formula, symmetry, case, functional, remark, result
HfSrN2, "Pna2_1, #33", -, ML-r2SCAN, -, energy separation to the next conduction band 0.35 eV
D88 Ti5Si3(10-11) deposited on pyrochlore Ca2Nb2O7(110), -, -, ML-r2SCAN+rVV10 with HSE06 band edges, this method failed a lab check, EF − Ev at the interface 2.69 eV
Ta2B2Pd9Ru8, "R-3m, #166", -, ML-r2SCAN, -, imaginary dielectric function ε2 (interband only) at 3 eV 18.7
Al17Zn8Si4, "I4_1/a, #88", -, ML-r2SCAN, -, Poisson's ratio ν 0.336
Y6Mg2CoRu, Fm-3m, -, ML-r2SCAN, -, imaginary dielectric function ε2 (interband only) at 2 eV 15.4
C16H6S6, "C2/c, #15", T/K = 300, ML-r2SCAN+rVV10, -, heat-carrier mean free path (median) 17.3 nm
C10Ag12N4Se, "P2_1, #4", -, ML-r2SCAN+rVV10 shifted to the HSE06 gap, -, Abbe coefficient 8.4
V8Ti2Te3Se13, "P3m1, #156", -, ML-r2SCAN, -, magnetisation μ0M 0.155 T
Sm2As3PO9, "P-1, #2", -, ML-r2SCAN, -, Ranganathan–Ostoja-Starzewski anisotropy index 1.71
calcium pentafluoroaluminate, "Pnma, #62", -, ML-r2SCAN, -, m*_DOS (electrons) 0.60 m_0
copper thiocyanate, "R3m, #160", "neutral N vacancy defect (Vac_{N}), in the nitrogen-rich limit", ML-r2SCAN, -, unrelaxed defect formation energy 3.98 eV
Ca3CuGa3, C2/m, -, ML-r2SCAN, -, volume-normalized absorption cross section of a small nanosphere in water (400–700 nm) 26.8 μm²/μm³
K4UF8, Pnma, -, ML-r2SCAN+U shifted to the HSE06 gap, -, Abbe coefficient 77
Ga4Pt3RhSr2, "P-4m2, #115", -, ML-r2SCAN, -, stiffness coefficient c12 75 GPa
InxAl1−xP (x = 0.875)/InxGa1−xP (x = 0.625) grown on Al0.75Ga0.25As(001), -, -, ML-HSE06 + SOC, -, estimated band gap Eg of In0.625Ga0.375P 1.74 eV
AuZn2Ta15, "I4/mmm, #139", -, ML-r2SCAN, -, cohesive energy 7.03 eV per atom